crystalline MoPd on amorphous Al2O3 with 7 O/nm² between them was studied in ML-r²SCAN (remark: a learned potential made the glass; this method failed a lab check), where its effective work function equals 5.84 eV.
Within ML-r²SCAN, the amorphous ZrO2/Ti3Ir interface (remark: a learned potential made the glass; this method failed a lab check) is found to have an effective work function of 3.74 eV.
Within ML-r²SCAN, crystalline AlWN2 on amorphous ZrO2 (remark: a learned potential made the glass; this method failed a lab check) is found to have an effective work function of 3.95 eV.
Within ML-r²SCAN, crystalline ReZr on amorphous Al2O3 (remark: a learned potential made the glass; this method failed a lab check) is found to have an effective work function of 3.65 eV.
Within ML-r²SCAN, the amorphous Al2O3/Tl interface, interfacial oxygen 4.5 nm⁻² (remark: a learned potential made the glass; this method failed a lab check) is found to have an effective work function of 4.83 eV.
Within ML-r²SCAN, the amorphous SiO2/AgTl interface (remark: a learned potential made the glass; this method failed a lab check) is found to have an effective work function of 3.73 eV.
Within ML-r²SCAN, the amorphous HfSiO4/Ti3Re interface (remark: a learned potential made the glass; this method failed a lab check) is found to have an effective work function of 3.93 eV.
Within ML-r²SCAN, Sb on amorphous HfSiO4 (remark: a learned potential made the glass; this method failed a lab check) is found to have an effective work function of 4.55 eV.
the amorphous ZrO2/largely disordered Hf3Tl interface was studied in ML-r²SCAN (remark: a learned potential made the glass; this method failed a lab check), where its effective work function equals 3.61 eV.
the amorphous ZrO2/crystalline Hf3AlC4 interface was studied in ML-r²SCAN (remark: a learned potential made the glass; this method failed a lab check), where its effective work function equals 3.69 eV.
Within ML-r²SCAN, the amorphous HfO2/Al3Ba interface (remark: a learned potential made the glass; this method failed a lab check) is found to have an effective work function of 3.29 eV.
Within ML-r²SCAN, the amorphous Al2O3/LaZr interface (remark: a learned potential made the glass; this method failed a lab check) is found to have an effective work function of 3.43 eV.
Within ML-r²SCAN, the amorphous ZrO2/crystalline AuLaC2 interface (remark: a learned potential made the glass; this method failed a lab check) is found to have an effective work function of 3.67 eV.
the amorphous ZrO2/crystalline Mn3AlN4 interface, interfacial oxygen 7 nm⁻² was studied in ML-r²SCAN (remark: a learned potential made the glass; this method failed a lab check), where its effective work function equals 4.91 eV.
Mg3W on amorphous HfO2 with 4.5 O/nm² between them was studied in ML-r²SCAN (remark: a learned potential made the glass; this method failed a lab check), where its effective work function equals 3.41 eV.
Within ML-r²SCAN, the amorphous Al2O3/crystalline MoHf interface (remark: a learned potential made the glass; this method failed a lab check) is found to have an effective work function of 3.79 eV.
Within ML-r²SCAN, the amorphous SiO2/Al3Ti interface (remark: a learned potential made the glass; this method failed a lab check) is found to have an effective work function of 3.96 eV.
the amorphous HfO2/Nb3Zn interface was studied in ML-r²SCAN (remark: a learned potential made the glass; this method failed a lab check), where its effective work function equals 3.78 eV.
GaHf on amorphous HfO2 was studied in ML-r²SCAN (remark: a learned potential made the glass; this method failed a lab check), where its effective work function equals 3.65 eV.
Within ML-r²SCAN, BaGa on amorphous HfO2 (remark: a learned potential made the glass; this method failed a lab check) is found to have an effective work function of 3.26 eV.
Within ML-r²SCAN, the amorphous HfO2/crystalline BiW interface (remark: a learned potential made the glass; this method failed a lab check) is found to have an effective work function of 4.17 eV.
the amorphous HfO2/Re3Ni interface was studied in ML-r²SCAN (remark: a learned potential made the glass; this method failed a lab check), where its effective work function equals 4.19 eV.
Within ML-r²SCAN, largely disordered Al3Ni on amorphous Al2O3 (remark: a learned potential made the glass; this method failed a lab check) is found to have an effective work function of 3.59 eV.
Within ML-r²SCAN, the amorphous Al2O3/Mg3Pt interface (remark: a learned potential made the glass; this method failed a lab check) is found to have an effective work function of 3.40 eV.